Estimates from a network trained on simulations (not first-principles results)

ML-r2SCAN+rVV10 gives HfSi(110) (Pnma) with a Nb₄AlC₃(0001) (P6₃/mmc) overlayer, lattice match 2 (remark: this method failed a lab check) an ideal work of separation of 3.7 J m⁻².
ML-r2SCAN predicts that YNiRh2Ga4 (space group C2/m) has an estimated band gap Eg of 0.0 eV.
ML-r2SCAN+rVV10 with HSE06 band edges predicts that a SrSiO₃(111̄) (C2/c)/BaSnO₃(110) (Pm3̄m) junction has a valence band offset ΔEv (positive if lower in BaSnO₃) of -0.6 eV.
ML-r2SCAN predicts that glassy indium-tellurium-selenium (11 at.% In, 46 at.% Te and 43 at.% Se) (remark: a learned potential made the glass) has an εs of 27.
ML-r2SCAN with hybrid band edges predicts that the Si₀.₆Sc₀.₄O₁.₈/GaAs interface (remark: a learned potential made the glass; this method failed a lab check) has a conduction-band offset ΔEc (Si₀.₆Sc₀.₄O₁.₈ relative to GaAs) of 3.1 eV.
ML-r2SCAN predicts that Cu₈Al₂Ge (space group P2/m) has an E_form of -0.1 eV per atom.
ML-r2SCAN predicts that ScAl₂₆Fe₄Ni₉Ru₂ (space group Fmm2) has a shear modulus G of 91 GPa.
ML-r2SCAN+rVV10 with HSE06 band edges gives a CuZn(110)/Sn-terminated CaSnO₃(010) stack an electron injection barrier of 1.3 eV.
ML-r2SCAN gives an Ag₃Sc₄(110) slab (space group Immm) a workfunction of 3.5 eV.
ML-r2SCAN+rVV10 with HSE06 band edges gives a LiRhO₂(101̄4) (R3̄m)/YF₃(010) (Pnma) junction a valence band offset ΔEv (positive if lower in YF₃) of 4.9 eV.
an ML model of a dielectric-dependent hybrid with spin–orbit coupling gives the PbTiO₃/CaZrO₃ interface, pseudomorphic on GdScO₃(001) (remark: this method failed a lab check) a valence band offset ΔEv (positive if lower in CaZrO₃) of 1.5 eV.
ML-r2SCAN+rVV10 predicts that amorphous Bi80Al20 oxynitride with 65% N (remark: a learned potential made the glass) has a Young's modulus of elasticity of 52 GPa.
ML-r2SCAN gives In₂AsP(001) covered by Er₂Pt an interface energy of -1.2 J m⁻².
ML-r2SCAN predicts that the (010) surface of CsLa3CoSnRuRh4 (space group Pmc21) has a γ_surf of 0.2 J m⁻².
ML-RPBE gives a FeZr₂₃N₁₂(102) slab (space group Pmm2) an E_ads(S) from RPBE of -3.5 eV.
ML-r2SCAN gives PdNb3S6 (space group I4mm) a shear modulus G of 39 GPa.
ML-r2SCAN+U predicts that Ti₂IrIO₄ (space group P6̄) has an E_form of -2.2 eV per atom.
ML-r2SCAN+rVV10 with HSE06 band edges gives 1L-PtS₂/Al(111) (remark: this method failed a lab check) an electron injection barrier of 1.0 eV.
ML-HSE06 predicts that Sr₃Mg₂Zn₄Ga₆Te₁₈ (space group P2₁) has an estimated band gap Eg of 1.9 eV.
ML-r2SCAN+U predicts that a Cr₂HfTeO₈(100) slab (space group Cmmm) (from the bulk band edges) has an ionization energy of 6.6 eV.
ML-r2SCAN predicts that a neutral Fe vacancy defect in Fe₂Si₃Bi₃ (space group R3̄) (under iron-rich conditions) has an E_f of 1.0 eV.
ML-r2SCAN predicts that SrMgSnSe₄ (space group Fdd2) (300 K) has a kL (no isotope scattering) of 0.8 W/m-K.
ML-r2SCAN+rVV10 predicts that amorphous Hf96Ga4 oxide (remark: a learned potential made the glass) has a ΔEf of -3.7 eV per atom.
ML-r2SCAN predicts that UTa2Ag3AsS14 (space group P4/mnc) has a shear modulus G of 13 GPa.
ML-r2SCAN on a learned potential's paths gives Wᵢ diffusion in YbPd₂W₃ (space group P6/mmm) (path: the easiest) a diffusion energy barrier of 0.9 eV.
an ML model of a dielectric-dependent hybrid with spin–orbit coupling predicts that the La₀.₅Y₀.₅ScO₃/La₀.₅Y₀.₅ScO₃ interface, pseudomorphic on LaScO₃(001) (remark: this method failed a lab check) has a valence band offset ΔEv (positive if lower in the second layer) of 0.0 eV.
ML-r2SCAN+U predicts that SrNi₄O₈ (space group C2/m) has a bulk modulus of 100 GPa.
ML-r2SCAN+rVV10 gives KPrS₂(101̄4) (R3̄m) with a B₁₃C₂(011̄2) (R3̄m) overlayer (remark: this method failed a lab check) an ideal work of separation of 1.5 J m⁻².
ML-r2SCAN gives Ru3Sb on amorphous Al2O3 with 7 O/nm² between them (remark: a learned potential made the glass) a rigid work of separation of 1.7 J m⁻².
ML-r2SCAN predicts that melt-quenched amorphous titanium-aluminum-tantalum-iron (46 at.% Ti, 28 at.% Al, 15 at.% Ta and 11 at.% Fe) (remark: a learned potential made the glass) has a mass density of 6.4 g/cm3.
ML-r2SCAN gives MnFeGe₄Pt₈ (space group I4/mmm) a bulk modulus of 178 GPa.
ML-r2SCAN predicts that La in Ag at 400 K has a GB segregation free energy of -1.0 eV.